Neural-network predictions for possibly hypothetical materials.

- Ga4Ni4Sr3 in #13: ML-r²SCAN shear modulus 29.0 GPa
- CuO in P63mc, (10-10) surface, from the bulk band edges: ML-HSE ionization energy 6.40 eV